Surrogate-model predictions

Task: estimate the ML-estimated r2SCAN+rVV10 result for P-31c Ti6O(0001) on Pnma Ni3B(010).
Answer: work of separation (WoS) 5.8 J m-2

Task: estimate the ML-estimated r2SCAN+rVV10 result for Y3Ge5(001) with a hexagonal NbN(10-10) overlayer.
Answer: work of separation (WoS) 1.45 J m-2

Task: estimate the ML-estimated r2SCAN+rVV10 result for Cs2TeBr6(111) with a BaMg2P2(0001) overlayer.
Answer: work of separation (WoS) 0.41 J m-2

Q: What does ML-estimated r2SCAN+rVV10 give for KDyS2(10-14) with a cubic ZrO2(111) overlayer?
A: The work of separation (WoS) is 0.63 J m-2.

Q: What does ML-estimated r2SCAN+rVV10 give for Im-3m Mo(100) on P63/mmc BaAgSb(0001) (remark: this method failed a lab check: work of separation)?
A: The work of separation (WoS) is 1.17 J m-2.

Q: What does ML-estimated r2SCAN+rVV10 give for CuInSe2(110) with a CuS2(110) overlayer (remark: this method failed a lab check: work of separation)?
A: The work of separation (WoS) is 0.87 J m-2.

Q: What does ML-estimated r2SCAN+rVV10 give for ZrRu(100) with a ZrAl3(101) overlayer?
A: The work of separation (WoS) is 4.97 J m-2.

Q: What does ML-estimated r2SCAN+rVV10 give for SrZnF4(001) with a RuAl2(001) overlayer?
A: The work of separation (WoS) is 0.87 J m-2.

Task: estimate the ML-estimated r2SCAN+rVV10 result for Ag(111) on an Al2O3(11−20) (corundum structure) substrate (remark: this method failed a lab check: a work of adhesion's change between two substrates).
Answer: interfacial cleavage energy 0.74 J m-2

Task: estimate the ML-estimated r2SCAN+rVV10 result for Os(0001) on Sr-ended SrZrO3(010) (orthorhombic perovskite structure) (remark: this method failed a lab check: a work of adhesion's change between two substrates).
Answer: interfacial cleavage energy 0.99 J m-2

Task: estimate the ML-estimated r2SCAN+rVV10 result for PtSi(101) with a LaZn(110) overlayer.
Answer: work of separation (WoS) 2.87 J m-2

Task: estimate the ML-estimated r2SCAN+rVV10 result for Ca2Si(001) with a Ta(100) overlayer (remark: this method failed a lab check: work of separation).
Answer: work of separation (WoS) 1.9 J m-2

Task: estimate the ML-estimated r2SCAN+rVV10 result for InP(111)B with a Li2Te(111) overlayer.
Answer: work of separation (WoS) 0.67 J m-2

Task: estimate the ML-estimated r2SCAN+rVV10 result for Pt(001) on CeO2(110) (fluorite structure) (remark: this method failed a lab check: a work of adhesion's change between two substrates).
Answer: interfacial cleavage energy 1.66 J m-2

Task: estimate the ML-estimated r2SCAN+rVV10 result for SrCl2(111) with a MgBe2N2(0001) overlayer.
Answer: work of separation (WoS) 0.26 J m-2

Q: What does ML-estimated r2SCAN+rVV10 give for Zr2N2S(0001) with a TaSi2(0001) overlayer (remark: this method failed a lab check: work of separation)?
A: The work of separation (WoS) is 2.11 J m-2.

Task: estimate the ML-estimated r2SCAN+rVV10 result for La(111) on a TiO2(101) (rutile structure) substrate (remark: this method failed a lab check: a work of adhesion's change between two substrates).
Answer: interfacial cleavage energy 2.17 J m-2

Q: What does ML-estimated r2SCAN+rVV10 give for AgInSe2(110) with a Cs2PtCl6(100) overlayer?
A: The work of separation (WoS) is 0.17 J m-2.

Task: estimate the ML-estimated r2SCAN+rVV10 result for AlB2-type YSi2(10-10) with a Pt2Te3(0001) overlayer.
Answer: work of separation (WoS) 0.48 J m-2

Task: estimate the ML-estimated r2SCAN+rVV10 result for TiC(100) with a Ta2AlC(0001) overlayer.
Answer: work of separation (WoS) 4.41 J m-2

Task: estimate the ML-estimated r2SCAN+rVV10 result for BaZnOS(010) with an YGe3(010) overlayer (remark: this method failed a lab check: work of separation).
Answer: work of separation (WoS) 0.93 J m-2

Q: What does ML-estimated r2SCAN+rVV10 give for Ba2PCl(0001) with an Ag2ZnSiS4(010) overlayer?
A: The work of separation (WoS) is 0.5 J m-2.

Task: estimate the ML-estimated r2SCAN+rVV10 result for Pnma LaLuO3(001) on P-62m SrP(10-10).
Answer: work of separation (WoS) 1.26 J m-2

Task: estimate the ML-estimated r2SCAN+rVV10 result for Ga(010) on a TiN(110) (rock salt type) substrate (remark: this method has passed no lab check, and failed one on pairs that react).
Answer: interfacial cleavage energy 2.27 J m-2

Q: What does ML-estimated r2SCAN+rVV10 give for Sr3Ti2O7(001) with a LaN(100) overlayer?
A: The work of separation (WoS) is 1.82 J m-2.

Task: estimate the ML-estimated r2SCAN+rVV10 result for PtAs2(100) with a ZnCr2O4(100) overlayer.
Answer: work of separation (WoS) 1.81 J m-2

Q: What does ML-estimated r2SCAN+rVV10 give for Pd2Si(10-10) with a ZrH2(112) overlayer?
A: The work of separation (WoS) is 2.73 J m-2.

Task: estimate the ML-estimated r2SCAN+rVV10 result for BaMg2As2(0001) with an YIr2(111) overlayer (remark: this method failed a lab check: work of separation).
Answer: work of separation (WoS) 2.14 J m-2

Q: What does ML-estimated r2SCAN+rVV10 give for P63/mmc Co(10-10) on Cmcm CaAg(001)?
A: The work of separation (WoS) is 2.45 J m-2.

Q: What does ML-estimated r2SCAN+rVV10 give for Sr(001) on a WO2(100) (tugarinovite type) substrate (remark: this method has passed no lab check, and failed one on pairs that react)?
A: The interfacial cleavage energy is 1.59 J m-2.

Q: What does ML-estimated r2SCAN+rVV10 give for ZnTiO3(0001) with a Ni3Si(111) overlayer (remark: this method failed a lab check: work of separation)?
A: The work of separation (WoS) is 1.24 J m-2.

Q: What does ML-estimated r2SCAN+rVV10 give for CuBS2(101) with a monoclinic HfZrO4(001) [ferroelectric hafnia (100)] overlayer?
A: The work of separation (WoS) is 0.92 J m-2.